Estimates, from a fitted model

Columns: ML-estimated Debye temperature Θ_D [kelvins]; ML-estimated bulk modulus B [gigapascals]; ML-estimated total thermal conductivity [W/mK]; ML-estimated tensile modulus [GPa]
LuCo4Al, 355, 140, 18.7, 163
CrNdSb3, 220, 80, 8.8, 84
Zr0.85Ni2Sn2.15, 315, 130, 17.3, 152
HoV2, 202, 90, 8.7, 62
GaNi2, 364, 170, 27.2, 165
Co2SnP, 379, 150, 14.0, 191
InSi2, 296, 71, 36.8, 78
Ba2BeAs2, 223, 41, 1.36, 58